compound	space group	case	functional	remark	result
Al6Si2SnO15	C2/c	temperature: 300	ML-r2SCAN	-	average lattice thermal conductivity κ_L at 300 K without isotope scattering (Boltzmann transport equation, r2SCAN) 17.5 W/mK
Y3EuSe7	P-1	neutral Eu vacancy, Eu-rich	ML-r2SCAN	-	energy of formation 6.60 eV
Al4Te4ClF3	C2/c	-	ML-HSE06	-	predicted band gap E_g 2.67 eV
KLi2SrBr5	Cmc2_1	-	ML-r2SCAN+rVV10	-	heat of formation -2.03 eV per atom
Cs3Tl2ScCl8	P-3m1	-	ML-r2SCAN+rVV10	-	electron effective mass 4.7 m0
Mg2AuSiAl	P2_1/m	-	ML-r2SCAN	-	ħω_p 4.41 eV
Si(110)–IrSn2 interface, with Bi segregated at the interface	-	-	ML-r2SCAN with HSE06 band edges	this method failed a lab check	E_c − E_F at the interface 0.55 eV
film of ScPt(110) on P(010)	-	-	ML-r2SCAN+rVV10	this method failed a lab check	work of separation W_sep 1.33 J m-2
ordered Ga0.25Al0.75As	P-43m	As-on-Ga antisite defect	ML-HSE06	further charges may be stable	(0/+1) thermodynamic transition level above the valence band edge 1.05 eV
Ba6AgN2	P4132	(221) surface	ML-r2SCAN	-	WF 2.28 eV
K0.86Ti0.14O0.71 glass	-	-	ML-r2SCAN+rVV10	a learned potential made the glass	Young's modulus (Y) 26.7 GPa
Na5Li5Sb2Se2	Pc	Gd substituting for Li	an ML model of the study of a defect (r2SCAN, against HSE06's band edges)	further charges may be stable	ΔE_f of the defect at midgap under optimal growth conditions for its formation 1.30 eV
yttrium orthoferrite	Pnma	Y diffusion via vacancies, ion charge: 3, path: the easiest	ML-HSE06 on a learned potential's paths	-	E_m 3.16 eV
Na16Ga4GeTe12	I23	-	ML-HSE06	-	static k value 12.0
Pt2RhAl	Fmmm	neutral Pt vacancy, Pt-rich	ML-r2SCAN	-	energy of formation 1.52 eV
Sc4SiO8	C2/m	Sc interstitial	ML-r2SCAN with HSE06 band edges	further charges may be stable	(0/+1) thermodynamic transition level above the valence band edge 5.22 eV
CsBaYSi2O7	P2_1/c	Al substituting for Si	ML-DD-RSH-CAM	further charges may be stable	(−1/0) thermodynamic transition level above the valence band edge 2.43 eV
Ge0.1Si0.32Te0.58 glass	-	-	ML-r2SCAN	a learned potential made the glass	static dielectric constant ε_0 12.5
ordered Ba0.5Sr0.5O	Pna2_1	-	ML-HSE06	-	optical dielectric constant 3.14
K3MgTl3Br8	R-3m	-	ML-r2SCAN+rVV10	-	hole mass 1.58 m0
Ca3Ir2Cu	R-3c	-	ML-r2SCAN	-	ħω_p 3.20 eV
CeHf6N9	R-3	-	ML-PBEsol	-	intrinsic resistivity at 300 K 93 μΩ-cm
P-62m Pd2Si(0001) on R-3m RbLuS2(10-14)	-	-	ML-r2SCAN+rVV10 with HSE06 band edges	this method failed a lab check	E_c − E_F at the interface 1.16 eV
Ni2AlAs	Pmc21	-	ML-r2SCAN	-	rigidity modulus 61 GPa
film of Al(110) on Y2MoO6(010)	-	-	ML-r2SCAN+rVV10 with HSE06 band edges	this method failed a lab check	E_c − E_F at the interface 0.27 eV
SiGe(001)–PdSn4 interface	-	-	ML-r2SCAN	-	γ_int 0.65 J m-2
CaRh2O4	Pnma	-	ML-HSE06	-	optical dielectric constant 6.41
Rb12Ba2MnBr18	R-3c	-	ML-r2SCAN+U+rVV10 and HSE06	-	optical dielectric constant 2.59
La4Mg8Nb9Co27	P2_1/c	-	ML-HSE06	-	predicted band gap E_g 0.00 eV
As2SiO4	Fd-3m	at 300 K	ML-r2SCAN+U	-	isotope-pure lattice thermal conductivity (LTC) 4.2 W/mK
MgCd3Cl8	R-3m	-	ML-r2SCAN+rVV10	-	heat of formation -1.63 eV per atom
amorphous SiO2/HfO2 with an oxide layer of B	-	-	ML-r2SCAN	a learned potential made the glass; this method failed a lab check; the HfO2 is largely crystalline	threshold voltage shift -0.140 V